Approximate values from a learned model for real and hypothetical materials.

compound & symmetry & theory & phonon contribution to the Helmholtz free energy (T = 1000 K) [meV per atom] \\
\hline
tetragonal Mg$_{6}$MnO$_{8}$Ta & P4/mmm & ML-r2SCAN+U & -193 \\